Surrogate-model predictions for materials that may not exist.

ML-r2SCAN+rVV10 run on LaCaYTe4 (P2/m) finished: modulus of elasticity in shear = 20.5 GPa